Task: estimate the ML-r²SCAN+rVV10 result for monoclinic PtS3Si (space group C2/m) (at 300 K).
Answer: isotopically pure lattice thermal conductivity 23.8 W/(m K)

Task: estimate the ML-r²SCAN+U result for triclinic BaCa2CuO4 (barium calcium copper oxide) (space group P1) (at 300 K).
Answer: isotopically pure lattice thermal conductivity 3.4 W/(m K)